Estimated by a model fitted to DFT

Crystal & Space group & System & Functional & Remark & Result \\
\hline
β-Si3N4 & P63/m & Y on Si's site next to a vacancy of N & estimated HSE06 & shallow levels aren't counted & (-1/-2) level measured from the valence band maximum 3.9 eV \\
SiC & F-43m & migration of interstitial hafnium, 3C, charge 0 & surrogate HSE06 & - & migration barrier 1.76 eV \\
polar orthorhombic HfO2 & - & In on Hf's site next to a vacancy of Hf & estimated HSE06 & - & binding energy (positive if they attract) (In_Hf(-1) + v_Hf(0) → In_Hf–v_Hf(-1)) 0.35 eV \\
silicon & - & nearest-neighbour configuration of the Ba-on-Si substitution and the Cr interstitial & ML-HSE06 & shallow levels aren't counted & 0/-1 transition level relative to the CBM (downward) 0.14 eV \\
ZrO2 & - & Au_i carrying total charge +1, monoclinic & surrogate HSE06 & - & migration barrier 2.22 eV \\
In0.5Ga0.5As, with In and Ga in alternate (001) planes (the real alloy is mostly random) & - & Mo_Ga-Sn_Ga complex & ML-estimated HSE06 & - & binding energy of the neutral pair -0.01 eV \\
Hf0.5Zr0.5O2 in hafnia's polar orthorhombic form, with Hf and Zr in alternate (001) planes & - & P at a Zr site paired with Ta substituting for Hf & ML-estimated HSE06 & - & binding energy (positive if they attract) (P_Zr(+1) + Ta_Hf(+1) → P_Zr–Ta_Hf(+2)) 0.28 eV \\
zinc-blende SiGe & - & substitutional N on the Ge sublattice paired with substitutional Sb on the Si sublattice, an ordered alloy & estimated HSE06 & - & binding energy (positive if they attract) (Fermi level at the valence band's top) 0.12 eV \\